Predictions of a model fitted to DFT for known or invented materials.

At the ML-DFT-r2SCAN level, a Sc5Si3/CdTe(110) Schottky junction shows an interface energy of -0.1 J/m².
According to ML-DFT-r2SCAN, a WIr/Si(111) Schottky junction has an interface energy of -0.1 J/m².
At the ML-DFT-r2SCAN level, an YB12/ZnO(10-10) Schottky junction shows an interface energy of -0.1 J/m².
According to ML-DFT-r2SCAN, a Ta2Ni/InGaP2(001) Schottky junction has an interface energy of 0.1 J/m².
At the ML-DFT-r2SCAN level, a Ti3Pt/CdS(0001) Schottky junction shows an interface energy of -0.9 J/m².
According to ML-DFT-r2SCAN, a Ti3Sb/AlAs(001) Schottky junction has an interface energy of 0.3 J/m².
At the ML-DFT-r2SCAN level, ErGa2 on Ga2AsSb(001) shows an interface energy of 0.4 J/m².
At the ML-DFT-r2SCAN level, TiAl3 on BeTe(001) shows an interface energy of 1.0 J/m².
According to ML-DFT-r2SCAN, an Ag3Sb/AlGaN2(0001) Schottky junction has an interface energy of 1.4 J/m².
According to ML-DFT-r2SCAN, a Hf3Si2/AlGaN2(10-10) Schottky junction has an interface energy of 0.5 J/m².
At the ML-DFT-r2SCAN level, TaN on ZnTe(001) shows an interface energy of -0.5 J/m².
At the ML-DFT-r2SCAN level, a CaAg/SiGe(001) Schottky junction shows an interface energy of -0.3 J/m².